crystal  symmetry  system  theory  remark  result
Sc$_2$Pt/Si (111) contact  -  -  ML-r2SCAN with HSE06 band edges  this method failed a lab check  electron Schottky barrier 0.24 eV
(210) InTaSe$_3$ surface  Pnma, #62  -  an ML model of the study of adsorption in HSE06+D4 (starting from r2SCAN's structures)  -  CO adsorption energy (HSE06+D4) -0.49 eV
rhombohedral MoS$_2$ (0001)/Te (10$\bar{1}$0) heterojunction  -  -  ML-r2SCAN+rVV10 with HSE06 band edges  -  E$_v$(MoS$_2$) - E$_v$(Te) -0.88 eV
Ag(Mg) alloy at 650 K  -  -  ML-DFT (r2SCAN)  -  ΔG$_{seg}$ (bulk → GB) -0.13 eV
junction between InP$_{0.9375}$As$_{0.0625}$ and GaSb$_{0.4375}$As$_{0.5625}$ on InP(001)  -  -  ML-HSE06+SOC  this method failed a lab check  E$_v$(InAs$_{0.0625}$P$_{0.9375}$) - E$_v$(GaAs$_{0.5625}$Sb$_{0.4375}$) -0.74 eV
Ca2TiSnSi2O10  P-1  La on Ca's site  ML-hybrid DFT (HSE06)  further charges may be stable  (+/0) donor level above the valence band 3.92 eV
interface between largely disordered Y$_3$Tl and Al$_2$O$_3$, with 2 O/nm² at the interface  -  -  ML-DFT (r2SCAN)  a learned potential made the glass; this method failed a lab check  effective work function (EWF) 3.27 eV
junction between Cd$_{0.5}$Hg$_{0.5}$S and In$_{0.5}$Al$_{0.375}$Ga$_{0.125}$As on InP(001)  -  -  ML-HSE06+SOC  this method failed a lab check  E$_c$(In$_{0.5}$Al$_{0.375}$Ga$_{0.125}$As) - E$_c$(Hg$_{0.5}$Cd$_{0.5}$S) 0.78 eV